{"compound": "Nb4Rh2Te13", "space_group": "C2/m, monoclinic", "system": "(31-1) surface plane", "method": "ML-r2SCAN+rVV10", "surface energy per unit area [J m-2]": 0.3}
{"compound": "KTlHgSnTe4", "space_group": "I222, orthorhombic", "system": "(010) surface plane", "method": "ML-r2SCAN+rVV10", "surface energy per unit area [J m-2]": 0.3}
{"compound": "Mg3NbO5", "space_group": "P1, triclinic", "system": "(010) surface plane", "method": "ML-r2SCAN", "surface energy per unit area [J m-2]": 1.2}
{"compound": "MnIrO4", "space_group": "Cmmm, orthorhombic", "system": "(110) surface plane", "method": "ML-r2SCAN", "surface energy per unit area [J m-2]": 1.5}
{"compound": "Pt5In2", "space_group": "C2/c, monoclinic", "system": "(100) surface plane", "method": "ML-r2SCAN", "surface energy per unit area [J m-2]": 1.3}
{"compound": "CaVMnP2", "space_group": "I-4m2, tetragonal", "system": "(001) surface plane", "method": "ML-r2SCAN", "surface energy per unit area [J m-2]": 0.9}
{"compound": "ZrGeF6", "space_group": "P2/c, monoclinic", "system": "(100) surface plane", "method": "ML-r2SCAN+rVV10", "surface energy per unit area [J m-2]": 0.3}
{"compound": "LiMnCuSn", "space_group": "F-43m", "system": "(100) surface", "method": "ML-r2SCAN", "surface energy per unit area [J m-2]": 1.0}
{"compound": "Sc2PdSn", "space_group": "Fm-3m, cubic", "system": "(100) surface plane", "method": "ML-r2SCAN", "surface energy per unit area [J m-2]": 1.2}
{"compound": "PtSiSb2", "space_group": "P4/mmm, tetragonal", "system": "(201) surface plane", "method": "ML-r2SCAN", "surface energy per unit area [J m-2]": 0.3}
{"compound": "La3FeGa3Ge2", "space_group": "P-62m, hexagonal", "system": "(11-21) surface plane", "method": "ML-r2SCAN", "surface energy per unit area [J m-2]": 1.0}
{"compound": "ZnMnN2", "space_group": "R-3m, rhombohedral", "system": "(10-14) surface plane", "method": "ML-r2SCAN", "surface energy per unit area [J m-2]": 1.0}